Compound, Space group, Method, Vibrational zero-point energy [meV per atom]
SrAuF6, P-4m2, ML-r2SCAN+rVV10, 46.3
LiYW2O8, P2/c, ML-DFT-r2SCAN, 71.4
CaMnBeP2, P21/m, ML-r2SCAN+rVV10, 50.1
Tl₂Sn₂O₃, C2/c, ML-r2SCAN+rVV10, 39.3
CaZnS2, P63mc, ML-DFT-r2SCAN, 36.4
In2AsWSe7, P-1, ML-r2SCAN+rVV10, 25.9
Sr₆InIr₂O₁₂, C2/m, ML-DFT-r2SCAN, 52.4
InSc₂AlS₆, C2/c, ML-DFT-r2SCAN, 42.1
Sr₆CaHf(BO₃)₆, R-3, ML-DFT-r2SCAN, 87
Al₂AsSb, R3m, ML-r2SCAN+rVV10, 40.6
As₅PtS₈, F-43m, ML-DFT-r2SCAN, 34.1
GdSbSe₄, C2/m, ML-DFT-r2SCAN, 22.5
RbGdS₄, P4/nbm, ML-DFT-r2SCAN, 34.8
Lu3Sc2V9O30, P-1, ML-DFT-r2SCAN, 74.2
CuMgAlTe₃, P222, ML-r2SCAN+rVV10, 29.2
ScHf, Pm-3m, ML-DFT-r2SCAN, 23.8
ScSbO₄, Pnc2, ML-DFT-r2SCAN, 73.9
InGaSeS2, Cmc21, ML-r2SCAN+rVV10, 35.2
Ac₂O₂Te, P-3m1, ML-DFT-r2SCAN, 35.0
GeTeO, P2₁/c, ML-r2SCAN+rVV10, 45.4
CaCl2F8, I422, ML-DFT-r2SCAN, 49.4
C₁₂H₁₁N₃O₇, C2/m, ML-DFT-r2SCAN, 198
Y18Ge6Pd3Se28S14, P-1, ML-DFT-r2SCAN, 30.6
Na₃MnH₅, I4/mcm, ML-DFT-r2SCAN, 96
Pb₂YSbO₆, C2/c, ML-DFT-r2SCAN, 53.2
Co₂NiF₆, P2₁/c, ML-DFT-r2SCAN, 51.9
Na₂MnScF₇, Pnma, ML-DFT-r2SCAN, 46.3
Ca2Cu2CrSe5, C2/m, ML-DFT-r2SCAN, 26.5
K₂Na₄YMoO₄F₇, P-1, ML-DFT-r2SCAN, 49.4
Sr₂ZnW₂SO₈, P1, ML-DFT-r2SCAN, 61.4
EuAg₂, P2₁/m, ML-DFT-r2SCAN, 15.5
C7H11NO4, P2/c, ML-DFT-r2SCAN, 209